1. Fr2MgGa2Sb4O13 (P-3m1): ML-r²SCAN hole effective mass 5 m_e
2. ScSbSe3 (Fdd2): ML-r2SCAN+rVV10 hole effective mass 0.5 m_e
3. monoclinic ordered SrI1.5Br0.5 (C2/m, No. 12): ML-r2SCAN+rVV10 hole effective mass 1.8 m_e
4. orthorhombic Cd3NiCr8S16 (Cmc21, No. 36): ML-r²SCAN hole effective mass 4 m_e
5. monoclinic Cu3(AsO4)2 (P21/c, No. 14): ML-r²SCAN hole effective mass 7 m_e
6. monoclinic MnInCrS4 (Cm, No. 8): ML-r2SCAN+rVV10 hole effective mass 1.2 m_e
7. monoclinic HgMn2F10 (C2, No. 5): ML-r2SCAN+U hole effective mass 12 m_e
8. Sb4Se3S3 (P21/m): ML-r²SCAN hole effective mass 1.1 m_e
9. monoclinic In2TaO5 (C2/c, No. 15): ML-r²SCAN hole effective mass 2.5 m_e
10. monoclinic Mg4CoFe10O20 (C2/c, No. 15): ML-r2SCAN+U hole effective mass 2.8 m_e
11. Cu3TaTe4 (P-43m): ML-r²SCAN hole effective mass 0.6 m_e
12. rhombohedral Y3FeO6 (R-3, No. 148): ML-r2SCAN+U hole effective mass 10 m_e
13. tetragonal Cs4AtO5 (I4, No. 79): ML-r²SCAN hole effective mass 12 m_e
14. monoclinic ordered Mg0.5Hg0.5SeO4 (C2/m, No. 12): ML-r²SCAN hole effective mass 2.3 m_e
15. rhombohedral ZnPdO3 (R-3, No. 148): ML-r²SCAN hole effective mass 2.8 m_e
16. orthorhombic CaAuMnO5 (Pmmn, No. 59): ML-r²SCAN hole effective mass 2.6 m_e